Estimated by a model fitted to DFT

At the surrogate r2SCAN+rVV10 level, NbIr3(100) on top of HoTl(111) shows a work of separation W_sep of 4.1 J m⁻².
At the surrogate r2SCAN+rVV10 level, Ag(111) on top of InP(110) (remark: this method failed a lab check: work of separation) shows a work of separation W_sep of 1.2 J m⁻².